- AuGaOS (I212121): ML-r²SCAN highest longitudinal phonon frequency at gamma 661 cm-1
- (10-10)-oriented O3 Sr1 Ti1 surface (P63/mmc): ML-r²SCAN+U filled surface states above valence top 0.14 eV
- Ag1 Cd1 Ni4 (F-43m): ML-r²SCAN unscreened plasma energy of free electrons 4.9 eV
- Mn1 O12 P3 V1 Zn1 (Pnma): ML-r²SCAN+U shifted to the HSE06 gap refractive index at 589 nm 2.0
- Al10 Au4 Ba3 Cu2 Sb1 Sn2 (P4/nmm): ML-r²SCAN resistivity times mean free path along best axis 18 ×10⁻¹⁶ Ω m²
- MnPd12Sn3 (P4/mmm): ML-r²SCAN cohesive energy with spin-orbit coupling 4.3 eV/atom
- Ca6Al2O (Fm-3m): ML-r²SCAN resistivity times mean free path 22 ×10⁻¹⁶ Ω m²
- Ir3 Mg2 Ni1 P4 (P-4m2): ML-r²SCAN states at the Fermi level 0.40 per eV per atom
- Cu1 Pt1 Si1 Sr1 (Immm): ML-r²SCAN interband ε2 (1.25 eV) 17
- Ga0.875Al0.125As–In0.75Ga0.25As0.25P0.75 heterointerface, strained to GaAs (001): ML-HSE06 + spin-orbit coupling predicted first layer's gap 1.4 eV
- film of W5Si3(101) on RbYS2(0001): ML-r²SCAN+rVV10 shortest distance across 3.5 Å
- Al2 Mg3 (Immm): ML-r²SCAN interband ε2 (3 eV) 6.5